## film of TaN(10-10) (P-6m2) on orthorhombic Ba2In2O5(100)
ML-r2SCAN+rVV10 results
remark: this method failed a lab check
work of separation: 1.83 J/m²

## film of tetragonal CuAlSe2(101) on cubic CaF2(110), lattice match 3
ML-r2SCAN+rVV10 results
remark: this method failed a lab check
work of separation: 0.66 J/m²

## film of hexagonal BaNiO3(10-10) on orthorhombic Zr3AlN(001)
ML-r2SCAN+rVV10 results
remark: this method failed a lab check
work of separation: 3.68 J/m²

## film of cubic Fe3O4(111) on CsCl-type VTc(111)
ML-r2SCAN+rVV10 results
remark: this method failed a lab check
work of separation: 3.63 J/m²